Properties predicted by machine learning.

ML-r²SCAN gives amorphous Si75Ta16Al9 oxynitride with 19% N (remark: a learned potential made the glass) a predicted bandgap with tail states of 2.75 eV.
ML-r²SCAN predicts that Ba3SnO4F2 (space group Pnma, orthorhombic) has a static εr of 15.9.
ML-r²SCAN predicts that the Ir impurity in Ru at T = 800 K has a Gibbs energy of GB segregation of -0.15 eV.
ML-r2SCAN+rVV10 predicts that F-43m ScNiBi(110) on Fd-3m Si(110), fit 3 (remark: this method failed a lab check) has a separation work of 2.21 J/m2.
ML-HSE06 on a learned potential's paths predicts that N migration by the vacancy mechanism in InN (space group F-43m) (charge: -3, path: the easiest) has a diffusion energy barrier of 1.97 eV.
ML-PBEsol predicts that YAsSe2 (space group R-3m, rhombohedral) has a K0 of 47.1 GPa.
ML-r2SCAN+rVV10 predicts that a neutral missing yttrium atom in Y2CuS (space group Cmcm, orthorhombic) (Y-rich) has a defect formation energy of 2.52 eV.
ML-r2SCAN+rVV10 predicts that TaO(BO3) (space group Imma) has an effective hole mass of 2.10 m_e.
ML-r2SCAN+rVV10 gives the Au2BiTe(01-12) surface (space group R-3m, rhombohedral) an electron work function of 4.59 eV.
ML-r2SCAN+rVV10 gives Mg3SbP (space group C2/m, monoclinic) a K0 of 48.7 GPa.
ML-r2SCAN on a learned potential's paths predicts that hydrogen vacancy (v_H) diffusion in Pr(HF)(YF4)2F (space group P2_1/m, monoclinic) (ion charge: 1, path: the easiest) has a diffusion energy barrier of 1.32 eV.
ML-HSE06 gives a magnesium self-interstitial in Mg4ZnS5 (space group P2_1, monoclinic) (remark: further charges may be stable) a (+1/0) thermodynamic transition level above the valence band edge of 3.62 eV.
ML-r²SCAN gives Mg4HgO5 (space group I4/mmm, tetragonal) a static εr of 18.5.
ML-r2SCAN+rVV10 gives CaZnBiAs (space group Cmcm) a predicted electronic band gap of 0.00 eV.
ML-r²SCAN predicts that the MgWN2(11-28) surface (space group P6_3/mmc, hexagonal) has a surface energy per unit area of 2.96 J/m2.
an ML model of a dielectric-dependent hybrid+SOC gives the β-AlInxGa1−xO3 (x = 0.25)/β-(InxGa1−x)2O3 (x = 0.125) heterojunction grown on β-Al0.75Ga1.25O3(−201) (remark: this method failed a lab check) a VBO (β-AlIn0.25Ga0.75O3 relative to β-In0.25Ga1.75O3) of -0.20 eV.